Machine-learning estimates, not calculations

formula & space group & case & functional & result \\
\hline
m-HfO$_{2}$ & - & F$_{\mathrm{i}}$-As$_{\mathrm{O}}$ complex & estimated HSE06 & binding energy (positive if they attract) (As_O(+2) + F_i(-1) → As_O–F_i(+1)) 1.94 eV \\
rutile SnO$_{2}$ & - & Zn$_{\mathrm{Sn}}$-Ca$_{\mathrm{Sn}}$ complex & estimated HSE06 & binding energy (positive if they attract) (Fermi level at the conduction band's bottom) -1.5 eV \\
GaN & - & Y$_{\mathrm{Ga}}$-O$_{\mathrm{N}}$ complex & estimated HSE06 & binding energy (positive if they attract) (Fermi level at the conduction band's bottom) 0.45 eV \\
Ge & - & In$_{\mathrm{Ge}}$-Hf$_{\mathrm{Ge}}$ complex & ML-predicted HSE06 & binding energy (positive if they attract) (Fermi level at the valence band's top) 0.1 eV \\
InP & - & Cr$_{\mathrm{i}}$-Sc$_{\mathrm{In}}$ complex & ML-estimated HSE06 & binding energy (positive if they attract) (Sc_In(0) + Cr_i(+1) → Sc_In–Cr_i(+1)) 0.2 eV \\
zinc-blende GaAs & F-43m & Li on Ga's site next to interstitial Cu & ML-HSE06 & binding energy (positive if they attract) (Li_Ga(-2) + Cu_i(+1) → Li_Ga–Cu_i(-1)) 1.08 eV \\
Si & - & Si$_{\mathrm{i}}$-La$_{\mathrm{Si}}$ complex & ML-predicted HSE06 & binding energy (positive if they attract) (Fermi level at the conduction band's bottom) 1.08 eV \\
zinc-blende CdTe & F-43m & Cu on Cd's site next to interstitial O & ML-estimated HSE06 & binding energy (positive if they attract) (Fermi level at mid-gap) 0.11 eV \\
θ-Al$_{2}$O$_{3}$ & C2/m & v$_{\mathrm{O}}$-Li$_{\mathrm{Al}}$ complex & surrogate HSE06 & binding energy (positive if they attract) (Li_Al(-2) + v_O(0) → Li_Al–v_O(-2)) 0.45 eV \\
hexagonal La$_{2}$O$_{3}$ & - & N$_{\mathrm{O}}$-Cu$_{\mathrm{La}}$ complex & ML-HSE06 & binding energy (positive if they attract) (between neutral defects) 2.28 eV \\
ceria (CeO$_{2}$) & - & Sc$_{\mathrm{Ce}}$-In$_{\mathrm{Ce}}$ complex & estimated HSE06 & binding energy (positive if they attract) (Fermi level at mid-gap) 0.14 eV \\
4H-SiC & - & Li$_{\mathrm{i}}$-Ti$_{\mathrm{C}}$ complex & ML-estimated HSE06 & binding energy (positive if they attract) (Ti_C(+2) + Li_i(+1) → Ti_C–Li_i(+3)) -0.01 eV \\
AlN & - & Fe$_{\mathrm{i}}$-Ge$_{\mathrm{Al}}$ complex & ML-predicted HSE06 & binding energy (positive if they attract) (between neutral defects) 0.84 eV \\
2H-WS$_{2}$ & P6$_{3}$/mmc & Li$_{\mathrm{i}}$-W$_{\mathrm{S}}$ complex & surrogate HSE06 & binding energy (positive if they attract) (W_S(0) + Li_i(+1) → W_S–Li_i(+1)) 0 eV \\
InGaZnO$_{4}$ & P2/m & N$_{\mathrm{i}}$-Be$_{\mathrm{In}}$ complex, ordered arrangement of the alloy atoms & estimated HSE06 & binding energy (positive if they attract) (Fermi level at mid-gap) 1.92 eV \\
monoclinic ZrO$_{2}$ & - & P$_{\mathrm{Zr}}$-Nb$_{\mathrm{Zr}}$ complex & ML-predicted HSE06 & binding energy (positive if they attract) (between neutral defects) 0.4 eV \\
diamond (C) & - & vanadium on a lattice site paired with beryllium on a lattice site & ML-predicted HSE06 & binding energy (positive if they attract) (Be_C(-2) + vanadium_C(+1) → Be_C–vanadium_C(-1)) 3.49 eV \\